Estimates from a network trained on simulations for materials that may not exist:

La0.5Y0.5Al0.25Sc0.75O3/PbSn0.5Ti0.5O3 on BiAlO3(001) / an ML model of a dielectric-dependent hybrid + spin-orbit coupling (remark: this method failed a lab check) / conduction band offset of the second layer with respect to the first layer -2.3 eV
KTaO₃/NaNbO₃ interface, (001) orientation, at the in-plane lattice constant of K₀.₅Ag₀.₅TaO₃ / an ML model of a dielectric-dependent hybrid + spin-orbit coupling (remark: this method failed a lab check) / conduction band offset of the second layer with respect to the first layer -0.4 eV
PbZr₀.₂₅Sn₀.₇₅O₃/PbZrO₃ interface, (001) orientation, at the in-plane lattice constant of SrZr₀.₅Hf₀.₅O₃ / an ML model of a dielectric-dependent hybrid + spin-orbit coupling (remark: this method failed a lab check) / conduction band offset of the second layer with respect to the first layer 0.3 eV
K0.5Na0.5TaO3/AgSbO3 on LaScO3(001) / an ML model of a dielectric-dependent hybrid + spin-orbit coupling (remark: this method failed a lab check) / conduction band offset of the second layer with respect to the first layer -2.0 eV
β-Ga₂O₃/β-Al₀.₅In₀.₅GaO₃ interface, (010) orientation, at the in-plane lattice constant of β-Al₁.₂₅In₀.₂₅Ga₀.₅O₃ / an ML model of a dielectric-dependent hybrid + spin-orbit coupling (remark: this method failed a lab check) / conduction band offset of the second layer with respect to the first layer -0.2 eV
AgNbO₃/PbHf₀.₅Ge₀.₅O₃ interface, (001) orientation, at the in-plane lattice constant of NdScO₃ / an ML model of a dielectric-dependent hybrid + spin-orbit coupling (remark: this method failed a lab check) / conduction band offset of the second layer with respect to the first layer 1.0 eV
β-Al1.5Ga0.5O3/β-Al0.75Ga1.25O3 on β-Ga2O3(010) / an ML model of a dielectric-dependent hybrid + spin-orbit coupling (remark: this method failed a lab check) / conduction band offset of the second layer with respect to the first layer -0.7 eV
BaSnO3/CaSnO3 on PbHfO3(001) / an ML model of a dielectric-dependent hybrid + spin-orbit coupling (remark: this method failed a lab check) / conduction band offset of the second layer with respect to the first layer 1.0 eV
PbZr0.5Ti0.5O3/LaScO3 on KTa0.5Nb0.5O3(001) / an ML model of a dielectric-dependent hybrid + spin-orbit coupling (remark: this method failed a lab check) / conduction band offset of the second layer with respect to the first layer 2.1 eV
β-In₀.₅Ga₁.₅O₃/β-Al₁.₂₅In₀.₅Ga₀.₂₅O₃ interface, (010) orientation, at the in-plane lattice constant of β-In₀.₂₅Ga₁.₇₅O₃ / an ML model of a dielectric-dependent hybrid + spin-orbit coupling (remark: this method failed a lab check) / conduction band offset of the second layer with respect to the first layer 0.9 eV
PbTiO₃/PbSn₀.₅Ti₀.₅O₃ interface, (001) orientation, at the in-plane lattice constant of LaAl₀.₅Ga₀.₅O₃ / an ML model of a dielectric-dependent hybrid + spin-orbit coupling (remark: this method failed a lab check) / conduction band offset of the second layer with respect to the first layer 0.5 eV
β-Al₁.₅Ga₀.₅O₃/β-Al₀.₇₅Ga₁.₂₅O₃ interface, (2̄01) orientation, at the in-plane lattice constant of β-Al₀.₂₅Ga₁.₇₅O₃ / an ML model of a dielectric-dependent hybrid + spin-orbit coupling (remark: this method failed a lab check) / conduction band offset of the second layer with respect to the first layer -0.6 eV
SrHf₀.₅Sn₀.₅O₃/Ba₀.₅Ca₀.₅Zr₀.₂₅Hf₀.₇₅O₃ interface, (001) orientation, at the in-plane lattice constant of CaGeO₃ / an ML model of a dielectric-dependent hybrid + spin-orbit coupling (remark: this method failed a lab check) / conduction band offset of the second layer with respect to the first layer -0.9 eV
SrHf₀.₅Ti₀.₅O₃/AgNbO₃ interface, (001) orientation, at the in-plane lattice constant of SrTiO₃ / an ML model of a dielectric-dependent hybrid + spin-orbit coupling (remark: this method failed a lab check) / conduction band offset of the second layer with respect to the first layer -1.5 eV
Ca₀.₅Pb₀.₅Hf₀.₂₅Sn₀.₇₅O₃/CaHfO₃ interface, (001) orientation, at the in-plane lattice constant of YInO₃ / an ML model of a dielectric-dependent hybrid + spin-orbit coupling (remark: this method failed a lab check) / conduction band offset of the second layer with respect to the first layer 1.4 eV
Ba₀.₅Sr₀.₅HfO₃/YLuO₃ interface, (001) orientation, at the in-plane lattice constant of PrScO₃ / an ML model of a dielectric-dependent hybrid + spin-orbit coupling (remark: this method failed a lab check) / conduction band offset of the second layer with respect to the first layer 1.2 eV
β-Al₀.₇₅In₀.₅Ga₀.₇₅O₃/β-Al₁.₂₅Ga₀.₇₅O₃ interface, (010) orientation, at the in-plane lattice constant of β-AlIn₀.₂₅Ga₀.₇₅O₃ / an ML model of a dielectric-dependent hybrid + spin-orbit coupling (remark: this method failed a lab check) / conduction band offset of the second layer with respect to the first layer 1.4 eV
PbHf0.25Sn0.75O3/LaScO3 on PrScO3(001) / an ML model of a dielectric-dependent hybrid + spin-orbit coupling (remark: this method failed a lab check) / conduction band offset of the second layer with respect to the first layer 2.2 eV
YGa₀.₂₅Sc₀.₇₅O₃/BaTiO₃ interface, (001) orientation, at the in-plane lattice constant of Ba₀.₅Pb₀.₅TiO₃ / an ML model of a dielectric-dependent hybrid + spin-orbit coupling (remark: this method failed a lab check) / conduction band offset of the second layer with respect to the first layer -3.2 eV
K₀.₅Ag₀.₅TaO₃/CaSnO₃ interface, (001) orientation, at the in-plane lattice constant of SrTiO₃ / an ML model of a dielectric-dependent hybrid + spin-orbit coupling (remark: this method failed a lab check) / conduction band offset of the second layer with respect to the first layer 0.7 eV
Sr₀.₅Pb₀.₅SnO₃/CaZrO₃ interface, (001) orientation, at the in-plane lattice constant of LaAlO₃ / an ML model of a dielectric-dependent hybrid + spin-orbit coupling (remark: this method failed a lab check) / conduction band offset of the second layer with respect to the first layer 1.7 eV
BaSnO₃/LaScO₃ interface, (001) orientation, at the in-plane lattice constant of PbSnO₃ / an ML model of a dielectric-dependent hybrid + spin-orbit coupling (remark: this method failed a lab check) / conduction band offset of the second layer with respect to the first layer 3.4 eV
Sr₀.₅Pb₀.₅ZrO₃/Sr₀.₅Pb₀.₅SnO₃ interface, (001) orientation, at the in-plane lattice constant of PrScO₃ / an ML model of a dielectric-dependent hybrid + spin-orbit coupling (remark: this method failed a lab check) / conduction band offset of the second layer with respect to the first layer -1.4 eV
β-AlIn₀.₅Ga₀.₅O₃/β-Al₁.₅Ga₀.₅O₃ interface, (010) orientation, at the in-plane lattice constant of β-In₀.₅Ga₁.₅O₃ / an ML model of a dielectric-dependent hybrid + spin-orbit coupling (remark: this method failed a lab check) / conduction band offset of the second layer with respect to the first layer 1.1 eV